Approximate values from a learned model for real and hypothetical materials (not calculations).

At the ML-DFT (r2SCAN) level, HoMnNiAuC (Pnma, no. 62) shows a longitudinal sound speed of 4.51 km/s.
According to ML-DFT (r2SCAN), Sr3Ag5 intermetallic (P6_3/mmc, no. 194) has a reflectance (dip in reflectance) of 61.1 %.
At the ML-DFT (r2SCAN) level, YbPdBi intermetallic (Pnma, no. 62) shows a cohesive energy of 3.66 eV/atom.
At the ML-DFT (r2SCAN) level, Mn9FeMoPd3 intermetallic (P-1, no. 2) shows a permittivity at 633 nm (ε2) of 26.4.
At the ML-DFT (r2SCAN) level, RbCrO4 (rubidium chromium oxide) (I4_1/a, no. 88) shows a hole density of states mass of 19.5 m_e.
At the ML-r2SCAN+rVV10 and HSE06 level, C4H6BAlF5O2 (C2/c, no. 15) shows a highest polar longitudinal frequency of 3284 cm-1.
According to ML-DFT (r2SCAN), the neutral V_O defect in lithium zinc orthosilicate (Pc, no. 7) (O-rich chemical potentials) has a unrelaxed formation energy of 6.1 eV.
According to ML-DFT (r2SCAN), Ca3YGe8Pd4Au4 (P3m1) has a reflectance (450 nm) of 48.1 %.
At the ML-r2SCAN + SOC level, C12H14N2O4Mg (P-1, no. 2) shows a conduction spin splitting coefficient α of 0.0000 eV Å.
At the ML-r2SCAN+rVV10 shifted to the HSE06 gap level, K4NdY3Mn4Te12 (P64) shows an onset of direct absorption at 1 per μm of 2.26 eV.
According to ML-DFT (r2SCAN), NaAlSe2 (sodium aluminum selenide) (Pna2_1, no. 33) (at T = 300 K) has a frequency below which heat is carried (50%) of 30.4 cm-1.
At the ML-r2SCAN+rVV10 level, InI(010) on top of rhombohedral Ga2O3(01-12) shows an interface dipole of -0.37 eV.
At the ML-r2SCAN+rVV10 shifted to the HSE06 gap level, C17H20AlOS (P-1, no. 2) shows a birefringence at long wavelengths of 0.34.
According to ML-DFT (r2SCAN), Zr5Sn3S (zirconium tin sulfide) (Cmm2, no. 35) has an interband ε2 (1 eV) of 29.1.
According to ML-DFT (r2SCAN), WRuC4 (tungsten ruthenium carbide) (P-6m2, no. 187) (remark: probably metallic, and in good metals electrons carry most of the heat) has a minimum lattice thermal conductivity of 2.27 W/(m K).
According to ML-hybrid DFT (HSE06), Cd6ZrS8 (cadmium zirconium sulfide) (Cmmm, no. 65) has a predicted least direct gap of 1.91 eV.